# Neural-network predictions for real and hypothetical materials

Hafnium at the manganese position (Hf_Mn) in orthorhombic K₂MnO₂ (Pbcn) was studied in ML-r2SCAN with HSE06 band edges (remark: further charges may be stable), where its donor level (+1/0) above Ev equals 2.8 eV. Within ML-HSE06, a native sulfur interstitial (Sᵢ) in rhombohedral RbS₂Y (R3̄m) (remark: further charges may be stable) is found to have a donor level (+1/0) above Ev of 0.5 eV.